ML-r²SCAN predicts that a neutral Sb vacancy in Sc3SbC4 (space group Immm) (Sb-rich) has a formation energy E_f of 0.91 eV.
ML-r²SCAN predicts that Y8Th3Al9In (space group P63/mmc) has a shear elastic modulus of 44.7 GPa.
ML-r2SCAN with HSE06's shift predicts that Si0.42Ga0.39Ti0.19O1.805 glass (remark: a learned potential made the glass; this method failed a lab check) has an estimated optical gap E_opt from Tauc extrapolation of 4.53 eV.
ML-r2SCAN+rVV10 gives a K2As(100) slab (space group Pnnm, no. 58) a vacuum work function of 1.79 eV.
an ML model of the study of adsorption in HSE06+D4 (starting from r2SCAN's structures) gives a Hf3Ir2Ga3(10-10) slab (space group P-62m, no. 189) an O adsorption energy (HSE06+D4) of -2.58 eV.
ML-LDA predicts that Rb2NaSi4As5Te2 (space group Cmc2_1, no. 36) has an estimated bandgap of 0.95 eV.
ML-r²SCAN gives the a-Al2O3–largely disordered Y3Ir interface, with 4.5 O/nm² at the interface (remark: a learned potential made the glass) an unrelaxed work of separation of 3.53 J m⁻².
ML-r2SCAN+U gives Ca21Al8Cu7O40 (space group P-1, no. 2) an estimated bandgap of 1.53 eV.
ML-RPBE gives a Hf4P5(130) slab (space group I4/m, no. 87) an adsorption energy of H2O calculated with the RPBE functional of -0.63 eV.
ML-r²SCAN gives a neutral vacancy on the Mo sublattice in YMo2N4 (space group P6_3/mcm, no. 193) (Mo-rich growth conditions) a formation energy E_f of 3.13 eV.
ML-r2SCAN+rVV10 predicts that amorphous Hf61Al18Nb12Si9 oxide (remark: a learned potential made the glass) has a density (d) of 7.27 g/cm^3.
ML-r²SCAN gives Ti4FeCu (space group P4/mmm, no. 123) a ρ(300 K) of 31.3 micro-ohm cm.